Estimated by a model fitted to DFT

orthorhombic Si$_{2}$N$_{2}$O(110)/hexagonal MoSe$_{2}$(0001) stack by estimated r2SCAN+rVV10 → ideal work of separation 0.34 J/m²
cubic NdB$_{6}$(111)/B2 VTc(100) stack by estimated r2SCAN+rVV10 → ideal work of separation 3.65 J/m²
cubic Cu$_{3}$NbS$_{4}$(110)/cubic Mg$_{2}$Sn(110) stack by estimated r2SCAN+rVV10 → ideal work of separation 0.82 J/m²
Al(001) on ZnTiO3(0001) (ilmenite structure) by estimated r2SCAN+rVV10 (remark: this method failed a lab check: a work of adhesion's change between two substrates) → ideal work of separation 1.06 J/m²
hexagonal Ta$_{2}$GaC(0001)/cubic SnF$_{3}$(111) stack by estimated r2SCAN+rVV10 (remark: this method failed a lab check: work of separation) → ideal work of separation 1.6 J/m²
hexagonal Nb$_{2}$GaC(0001)/cubic ZrRh$_{3}$(111) stack by estimated r2SCAN+rVV10 → ideal work of separation 5.04 J/m²
Fm-3m CaS(100) on F-43m BN(100) by estimated r2SCAN+rVV10 → ideal work of separation 0.85 J/m²
Fm-3m Cs2ZrCl6(110) on Pnma Sr3GeO(100) by estimated r2SCAN+rVV10 → ideal work of separation 0.49 J/m²
P-3m1 Sm2O2Se(01-11) on P4/nmm AgLaOS(001) by estimated r2SCAN+rVV10 → ideal work of separation 0.84 J/m²
cubic ZrN(100)/orthorhombic VB(010) stack by estimated r2SCAN+rVV10 → ideal work of separation 2.89 J/m²
Pb(001) on top of Ti-terminated Ti$_{2}$SnC(0001) (211 MAX type) by estimated r2SCAN+rVV10 (remark: this method has passed no lab check, and failed one on pairs that react) → ideal work of separation 2.52 J/m²
Cmcm ZrGe2(021) on I4/mmm KrF2(112) by estimated r2SCAN+rVV10 (remark: this method failed a lab check: work of separation) → ideal work of separation 2.83 J/m²